Estimates, from a fitted model

# ML-estimated thermal conductivity [W/(m K)]; ML-estimated energy of formation [eV atom⁻¹]; ML-estimated Debye temperature [kelvins]; ML-estimated average volume per atom [Å³ per atom]
Bi1.84In0.16Te2Se 0.67 -0.24 161 32
Eu₂Hf₂O₇ (europium hafnate) 2.76 -3.71 437 13.3
Sc₀.₃₈Yb₁.₆₂S₂O₇ 2.87 -2.51 353 13.8
In3PS3 2.04 -0.66 217 25
Y₃Sc₅O₁₂ 6.3 -3.95 617 12.4
Nb2Bi 6.2 -0.06 220 20
BaBi6P4Se20 0.63 -0.35 164 28
CaAl₂Te₄ 1.14 -0.95 196 31
BHCl₄O₁₂ 1.68 -0.33 248 13.7
Hf₅Ga₂.₇Sn₀.₃ 7.2 -0.50 275 19.6
Hf0.75Er0.25CoSb 5.4 -0.74 331 18.6
SrMgMnSi₂O₈ 2.71 -2.97 534 12.0
Re3S4Cl 2.32 -0.65 187 21
BeP₂S₆ 4.49 -0.50 232 23
TbSbPd 2.16 -1.22 263 23
MgC₀.₉Zr₀.₁O₃ 6.5 -2.41 658 9.6
BaTm2S4 1.71 -2.42 275 25
TiHfSn 5.6 -0.50 289 19.9
TlBC₄O₈ 1.63 -1.41 244 13.3
Sn3GeSe8 (Fm-3m) 1.13 -0.39 169 28
Na₂MnSn₂Se₆ 0.94 -0.74 169 28
YPdSb₀.₉Si₀.₁ 1.86 -1.18 279 22
BaNd₂Se₄ 1.19 -2.24 219 29
BaLi₂Cl₄ 1.29 -2.50 263 24